compound & space group & theory & predicted bandgap [eV] \\
\hline
LuSb2AsO6 & R-3c & ML-r2SCANh & 3.69 \\